Sr(111) on ScPO4(100) (zircon structure) | ML-r²SCAN+rVV10 (remark: this method failed a lab check) | ideal work of separation 0.90 J/m^2
Al(111) bonded to rhombohedral perovskite-structured LaAlO3(10−14) | ML-r²SCAN+rVV10 (remark: this method failed a lab check) | ideal work of separation 1.17 J/m^2
Na(110) bonded to litharge-structured PbO(001) | ML-r²SCAN+rVV10 (remark: this method failed a lab check) | ideal work of separation 0.23 J/m^2
Pt(111) bonded to fluorite-structured CoSi2(111) | ML-r²SCAN+rVV10 (remark: this method failed a lab check) | ideal work of separation 4.25 J/m^2
In(101) bonded to Fe2P-structured Pd2Si(0001) | ML-r²SCAN+rVV10 (remark: this method failed a lab check) | ideal work of separation 2.07 J/m^2
AgMg(110) on Si3N4(10−10) (β-silicon nitride structure) | ML-r²SCAN+rVV10 (remark: this method failed a lab check) | ideal work of separation 2.03 J/m^2
AgMg(110) on VB(111) (CrB structure) | ML-r²SCAN+rVV10 (remark: this method failed a lab check) | ideal work of separation 2.59 J/m^2
Os(0001) bonded to TiO2(101) (anatase type) | ML-r²SCAN+rVV10 (remark: this method failed a lab check) | ideal work of separation 1.16 J/m^2
V(110) on Li2SiO3(100) (lithium metasilicate structure) | ML-r²SCAN+rVV10 (remark: this method failed a lab check) | ideal work of separation 0.83 J/m^2
Sr(001) bonded to β-NaFeO2-structured MgSiN2(100) | ML-r²SCAN+rVV10 (remark: this method failed a lab check) | ideal work of separation 1.58 J/m^2
Pb(111) bonded to W-terminated CuAl2-structured W2B(001) | ML-r²SCAN+rVV10 (remark: this method failed a lab check) | ideal work of separation 2.54 J/m^2
Bi(0001) bonded to lithium niobate-structured LiTaO3(10−10) | ML-r²SCAN+rVV10 (remark: this method failed a lab check) | ideal work of separation 0.30 J/m^2